Properties predicted by machine learning for known or invented materials

Within ML-r²SCAN+U, NiWO3 in P-1 (evaluated at temperature T = 300 K) is found to have an isochoric heat capacity Cv of 2.92 MJ/(m³ K).
Within ML-r²SCAN+U, KAsSeO6 in P312 (evaluated at temperature T = 300 K) is found to have an isochoric heat capacity Cv of 2.12 MJ/(m³ K).
HgIn2S4 in I-4 (evaluated at temperature T = 300 K) was studied in ML-r²SCAN+rVV10, where its isochoric heat capacity Cv equals 1.47 MJ/(m³ K).
Within ML-r²SCAN+rVV10, Fr2Cs4Po3 in Fm-3m (at 300 K) is found to have an isochoric heat capacity Cv of 0.96 MJ/(m³ K).
Within ML-r²SCAN, MgZn2F6 in P4_2/mnm (evaluated at temperature T = 300 K) is found to have an isochoric heat capacity Cv of 3.09 MJ/(m³ K).
Zn2HfSiAs4 in I-4 (evaluated at temperature T = 300 K) was studied in ML-r²SCAN+rVV10, where its isochoric heat capacity Cv equals 1.72 MJ/(m³ K).
Within ML-r²SCAN, KTlBa5Nb8O26 in P2 (at 300 K) is found to have an isochoric heat capacity Cv of 2.27 MJ/(m³ K).
Within ML-r²SCAN, Mg2AuAlO4 in P2/m (evaluated at temperature T = 300 K) is found to have an isochoric heat capacity Cv of 2.92 MJ/(m³ K).
Within ML-r²SCAN+rVV10, Tl3YCl6 in C2 (evaluated at temperature T = 300 K) is found to have an isochoric heat capacity Cv of 1.26 MJ/(m³ K).
Within ML-r²SCAN, Mg5CuN4 in Pmmn (evaluated at temperature T = 300 K) is found to have an isochoric heat capacity Cv of 2.67 MJ/(m³ K).
Sc2OSeF2 in R-3m (at 300 K) was studied in ML-r²SCAN, where its isochoric heat capacity Cv equals 2.46 MJ/(m³ K).
Within ML-r²SCAN, Si3Sb4O12 in I-43d (evaluated at temperature T = 300 K) is found to have an isochoric heat capacity Cv of 1.96 MJ/(m³ K).